Surrogate-model predictions

Task: estimate the ML-estimated HSE06 result for a single Y atom replacing La as a nearest neighbour of substitutional Ca on the La site in hexagonal La2O3.
Answer: fixed-charge binding energy for Ca_La(+1) + Y_La(0) → Ca_La–Y_La(+1) 0.36 eV